Machine-learning estimates, not calculations

When a chlorine atom occupying an oxygen lattice site complexed with a carbon interstitial in wurtzite zinc(II) oxide is calculated with ML-predicted DFT-HSE06, the Eb (positive means attraction) for Cl(O)• + C(i)•• -> (Cl(O)–C(i))••• is -1.44 eV.
We ran ML-predicted DFT-HSE06 on an oxygen atom occupying a nitrogen lattice site complexed with a phosphorus atom occupying a nitrogen lattice site in beta-silicon nitride (P63/m, no. 176) and found that its Eb (positive means attraction) for Fermi level at the conduction band minimum is 0.01 eV.
We ran ML-predicted DFT-r2SCAN on interstitial nitrogen (N(i)) diffusion in cubic silicon carbide (F-43m, no. 216) (3C, doubly positive) and found that its migration barrier is 2.34 eV.
When a titanium atom occupying a germanium lattice site complexed with an oxygen vacancy in hexagonal germania is calculated with ML-DFT-HSE06, the Eb (positive means attraction) for neutral pair from neutral constituents is -0.41 eV.
We ran ML-DFT-HSE06 on K on Hf's site next to Ti on Hf's site in HfO2 (Pca21) and found that its Eb (positive means attraction) for Fermi level at the conduction band minimum is -0.76 eV.
When a magnesium atom occupying an aluminum lattice site complexed with a sodium atom occupying an aluminum lattice site in alpha-aluminum oxide is calculated with estimated DFT-HSE06, the Eb (positive means attraction) for Mg(Al)′ + Na(Al)• -> (Mg(Al)–Na(Al))× is 0.89 eV.
We ran surrogate DFT-HSE06 on interstitial chromium (Cr(i)) diffusion in orthorhombic disilicon dinitride oxide (Cmc21, no. 36) (orthorhombic, triply positive) and found that its migration barrier is 0.71 eV.
When a zinc atom occupying a tungsten lattice site complexed with a manganese interstitial in 2H-tungsten disulphide is calculated with surrogate DFT-HSE06 (remark: shallow levels aren't counted), the E(+1/0) - E_VBM is 0.1 eV.